Machine-learning estimates for known or invented materials (not calculations).

ML-r2SCAN with HSE06 band edges gives S on Br's site in NdMoO4Br in P-1 (remark: further charges may be stable; 4f levels left out) a donor ionization energy (+/0) of 1.46 eV.

ML-HSE06 gives a Pr(Hg) center in magnesium mercury selenide (Mg2HgSe3) in Cc (remark: further charges may be stable; 4f levels left out) a donor ionization energy (+/0) of 0.01 eV.